Crystal	Space group	Case	Theory	Tensile surface stress averaged over directions [N/m]
OS4Y5(011) surface	Immm, No. 71	-	ML-r2SCAN	1.08
Al2DyPd(110) surface	Cmcm, No. 63	-	ML-r2SCAN	0.98
La6CSe5	C2/m	(001) surface	ML-r2SCAN	0.54
Cs3H5Mn(100) surface	I4/mcm, No. 140	-	ML-r2SCAN	0.09
Cd2MgWO6	P21/c	(10-1) surface	ML-r2SCAN+U	0.83
Gd2OZr(0001) surface	P6_3/mmc, No. 194	-	ML-r2SCAN	0.62
BaGaInO6(11-20) surface	P312, No. 149	-	ML-r2SCAN	0.47
CaV3SiC6	P4mm	(111) surface	ML-r2SCAN	0.94
Ag2Ca2Ge3Pt2(171) surface	Cmcm, No. 63	-	ML-r2SCAN	0.68
SYb(001) surface	Pnma, No. 62	-	ML-r2SCAN	0.40
MoS3TeW(11-20) surface	P3m1, No. 156	-	ML-r2SCAN+rVV10	0.91
Np2PuS6(001) surface	Immm, No. 71	-	ML-r2SCAN	1.19
GaNiV(101) surface	Pnma, No. 62	-	ML-r2SCAN	0.92
Au2S3Si(110) surface	P2_1/c, No. 14	-	ML-r2SCAN+rVV10	0.03
F2Tl(001) surface	I4_1/a, No. 88	-	ML-r2SCAN+rVV10	0.23
Ba2Ga5Pd3(101) surface	Ibam, No. 72	-	ML-r2SCAN	0.69
YbPd2Sn	Fm-3m	(110) surface	ML-r2SCAN	1.90
ScTaO4	Pnc2	(010) surface	ML-r2SCAN	0.07
Cd2S2Zn3(10-11) surface	R-3m, No. 166	-	ML-r2SCAN	0.22
CaF6Zr(100) surface	Fm-3m, No. 225	-	ML-r2SCAN	0.47
Ga4Zn5	Cmmm	(010) surface	ML-r2SCAN	1.08
CaZrTi2O7	C2	(10-1) surface	ML-r2SCAN	0.80
Ge12La7Pb14Sc(111) surface	Cmm2, No. 35	-	ML-r2SCAN	0.92
MnO4Sb(100) surface	I4_1md, No. 109	-	ML-r2SCAN	1.47